Machine-learning estimates for real and hypothetical materials

Al₂TiO₅ (Amm2) was studied in ML-HSE06, where its refractive index equals 1.9.

InPd₂F₉ (C2) was studied in ML-HSE06, where its refractive index equals 1.9.

Within ML-HSE06, Cs₂Cr₂O₇ (P1̄) is found to have a refractive index of 1.65.

Fr₃Mo₂O₆F₃ (P6₃/mmc) was studied in ML-HSE06, where its refractive index equals 1.66.

Within ML-r2SCAN+U and HSE06, Ni2MnZrO6 (P21/c) is found to have a refractive index of 2.4.

Sr₄Mn₃NbO₁₂ (R3̄m) was studied in ML-r2SCAN, where its refractive index equals 2.8.

HoSbMo₄O₁₅ (Pm) was studied in ML-r2SCAN, of the electrons alone, at long wavelengths, where its refractive index equals 2.0.

Within ML-r2SCANh, of the electrons alone, at long wavelengths, KTaO2 (P21/c) is found to have a refractive index of 2.4.

Within ML-HSE06, Al₂VO₅ (C2/c) is found to have a refractive index of 2.0.

Rb₂AuPO₄ (Cc) was studied in ML-r2SCANh, of the electrons alone, at long wavelengths, where its refractive index equals 1.63.

Pa₅Mn₂Be₃N₅F₂₀ (R3̄) was studied in ML-r2SCANh, of the electrons alone, at long wavelengths, where its refractive index equals 1.8.

Ag₂HfMoO₆ (R3̄) was studied in ML-HSE06, where its refractive index equals 2.5.

Within ML-HSE06, EuPO₄ (I4₁/amd) is found to have a refractive index of 1.8.

Within ML-r2SCAN and r2SCAN+rVV10, SrAg2(SiO3)2 (P-3) is found to have a refractive index of 1.8.

Within ML-HSE06, CuNiO₂ (Imm2) is found to have a refractive index of 2.4.

Within ML-HSE06, on the structure from r2SCAN+U, of the electrons alone, at long wavelengths, FeP(SO₄)₂ (C2/m) is found to have a refractive index of 1.7.

Within ML-HSE06, K4MgCdBr8 (Im-3m) is found to have a refractive index of 1.7.

Within ML-r2SCAN+U+rVV10 and HSE06, Rb₃NaMnCl₆ (R3̄c) is found to have a refractive index of 1.60.

SbIn₂S₄ (P4/nnc) was studied in ML-r2SCAN, of the electrons alone, at long wavelengths, where its refractive index equals 2.6.

Ag₃In₂AlO₆ (C2/m) was studied in ML-r2SCAN, of the electrons alone, at long wavelengths, where its refractive index equals 2.3.

NaCo3SnPOsO10 (P1) was studied in ML-HSE06, where its refractive index equals 2.0.

Cs₂FeF₄ (I4/mmm) was studied in ML-HSE06, where its refractive index equals 1.53.

Within ML-HSE06, Ca₂TiO(PO₄)₂ (Cc) is found to have a refractive index of 1.8.

Within ML-r2SCANh, of the electrons alone, at long wavelengths, Ca16Zr2Ti7Sn7Te24S24 (P-1) is found to have a refractive index of 2.8.

Within ML-HSE06, SiOF₂ (Pnna) is found to have a refractive index of 1.36.

La₃Ga₅HfO₁₄ (P321) was studied in ML-HSE06, where its refractive index equals 1.9.

Ca₄Re₆BiP₂₃ (C2/m) was studied in ML-r2SCAN, where its refractive index equals 3.8.

Sr₄Sb₂O (I4/mmm) was studied in ML-r2SCAN, where its refractive index equals 2.7.

Within ML-HSEsol, of the electrons alone, at long wavelengths, Fr₂H₂Se (C2/c) is found to have a refractive index of 1.8.

Within ML-r2SCAN, Fe₂Re₂CO₈ (P4̄m2) is found to have a refractive index of 2.4.

Within ML-r2SCAN and r2SCAN+rVV10, Ba₄NiGeTe₆ (P2₁/c) is found to have a refractive index of 2.9.

Within ML-HSE06, on the structure from r2SCAN+U, of the electrons alone, at long wavelengths, NaCrW₂O₈ (P2/c) is found to have a refractive index of 2.1.